Estimated by a model fitted to DFT

{"formula": "SrNbO₃(100) grown on BiInO₃(100)", "xc": "ML-r2SCAN+rVV10", "remark": "this method failed a lab check: work of separation", "work of separation [J/m²]": 3}